Crystal & Functional & Remark & Valence band step from the second layer to the first layer [eV] \\
\hline
In0.3125Ga0.6875As0.375Sb0.625/In0.8125Al0.1875As0.75P0.25 on InP(001) & ML-HSE06 + SOC & this method failed a lab check & 0.79 \\
germanium/In$_{0.25}$Al$_{0.0625}$Ga$_{0.6875}$As, strained to Si$_{0.75}$Ge$_{0.25}$ (001) & ML-HSE06 + SOC & this method failed a lab check & 0.51 \\
AlGaN (6.25% Al)/InAlN (6.25% In), strained to ZnO (0001) & ML-HSE06 + SOC & this method failed a lab check & 0.43 \\
Al0.375Ga0.625As/In0.6875Ga0.3125As0.3125P0.6875 on Cd0.5625Mg0.4375Te(001) & ML-HSE06 + SOC & this method failed a lab check & 0.14 \\
InGaAs (62.5% In)/zinc telluride, strained to GaSb (110) & ML-HSE06 + SOC & this method failed a lab check & 0.22 \\
InAsSb (12.5% Sb)/InAlAs (25% In), strained to In$_{0.3125}$Al$_{0.6875}$Sb (001) & ML-HSE06 + SOC & this method failed a lab check & 0.16 \\
InGaAs (75% In)/InAsSb (25% Sb), strained to InP (001) & ML-HSE06 + SOC & this method failed a lab check & -0.42 \\
MgSSe (18.75% Se)/ZnMgS (18.75% Zn), strained to GaP (001) & ML-HSE06 + SOC & this method failed a lab check & 0.18 \\
SiGe (28.125% Ge)/In$_{0.125}$Al$_{0.0625}$Ga$_{0.8125}$As, strained to Si (110) & ML-HSE06 + SOC & this method failed a lab check & -0.26 \\
zinc selenide/Al$_{0.375}$Ga$_{0.625}$As$_{0.5625}$P$_{0.4375}$, strained to GaAs (001) & ML-HSE06 + SOC & this method failed a lab check & -0.60 \\
Hg$_{0.125}$Zn$_{0.375}$Mg$_{0.5}$S$_{0.4375}$Se$_{0.5625}$/SiGe (84.375% Ge), strained to Si (001) & ML-HSE06 + SOC & this method failed a lab check & -1.80 \\
In$_{0.125}$Al$_{0.875}$As$_{0.5}$P$_{0.5}$/indium arsenide, strained to GaAs (110) & ML-HSE06 + SOC & this method failed a lab check & -1.06 \\
InGaAs (43.75% In)/InGaP (12.5% In), strained to GaAs (001) & ML-HSE06 + SOC & this method failed a lab check & 0.49 \\
InGaAs (87.5% In)/AlAsSb (31.25% Sb), strained to InP (001) & ML-HSE06 + SOC & this method failed a lab check & 0.22 \\
Si0.625Ge0.375/MgS0.9375Te0.0625 on Si(001) & ML-HSE06 + SOC & this method failed a lab check & 1.76 \\
In$_{0.9375}$Ga$_{0.0625}$As$_{0.5625}$P$_{0.4375}$/InAlAs (62.5% In), strained to InP (110) & ML-HSE06 + SOC & this method failed a lab check & 0.06 \\
HgCdS (37.5% Hg)/Hg$_{0.0625}$Cd$_{0.375}$Mg$_{0.5625}$S$_{0.875}$Te$_{0.125}$, strained to MgSe$_{0.875}$Te$_{0.125}$ (001) & ML-HSE06 + SOC & this method failed a lab check & 0.08 \\
In$_{0.0625}$Ga$_{0.9375}$P$_{0.75}$Sb$_{0.25}$/In$_{0.0625}$Ga$_{0.9375}$As$_{0.875}$P$_{0.125}$, strained to GaP (110) & ML-HSE06 + SOC & this method failed a lab check & 0.12 \\
MgSeTe (31.25% Te)/InGaAs (31.25% In), strained to GaP$_{0.25}$Sb$_{0.75}$ (110) & ML-HSE06 + SOC & this method failed a lab check & -1.18 \\
AlGaSb (12.5% Al)/InGaP (87.5% In), strained to InP (001) & ML-HSE06 + SOC & this method failed a lab check & 1.19 \\
GaAs0.3125P0.6875/In0.8125Al0.1875As0.9375P0.0625 on GaAs0.6875P0.3125(001) & ML-HSE06 + SOC & this method failed a lab check & -0.46 \\
In0.625Al0.3125Ga0.0625P/Hg0.375Zn0.625S0.6875Se0.3125 on GaAs(110) & ML-HSE06 + SOC & this method failed a lab check & 0.36 \\
InGaAs (43.75% In)/MgSTe (25% Te), strained to GaAs (110) & ML-HSE06 + SOC & this method failed a lab check & 1.37 \\
InAlP (6.25% In)/AlGaAs (43.75% Al), strained to InP (001) & ML-HSE06 + SOC & this method failed a lab check & -0.52 \\
In0.3125Ga0.6875As0.375Sb0.625/GaP0.125Sb0.875 on InP(001) & ML-HSE06 + SOC & this method failed a lab check & -0.05 \\
In$_{0.5625}$Al$_{0.4375}$As$_{0.375}$P$_{0.625}$/ZnMgS (56.25% Zn), strained to Ge (001) & ML-HSE06 + SOC & this method failed a lab check & 1.49 \\
HgMgS (12.5% Hg)/GaAsP (68.75% P), strained to GaAs (001) & ML-HSE06 + SOC & this method failed a lab check & -1.85 \\
In$_{0.1875}$Al$_{0.0625}$Ga$_{0.75}$N/AlGaN (25% Al), strained to GaN (0001) & ML-HSE06 + SOC & this method failed a lab check & 0.36 \\
InGaAs (93.75% In)/AlAsSb (37.5% Sb), strained to GaAs (001) & ML-HSE06 + SOC & this method failed a lab check & 0.18 \\
Al$_{0.5}$Ga$_{0.5}$As$_{0.8125}$Sb$_{0.1875}$/In$_{0.1875}$Al$_{0.0625}$Ga$_{0.75}$As$_{0.5}$P$_{0.5}$, strained to InP (001) & ML-HSE06 + SOC & this method failed a lab check & 0.04 \\
In$_{0.3125}$Al$_{0.6875}$As$_{0.6875}$Sb$_{0.3125}$/InAsP (18.75% P), strained to InP (001) & ML-HSE06 + SOC & this method failed a lab check & 0.03 \\
MgSSe (68.75% Se)/InPSb (37.5% Sb), strained to In$_{0.875}$Ga$_{0.125}$As (001) & ML-HSE06 + SOC & this method failed a lab check & -2.01 \\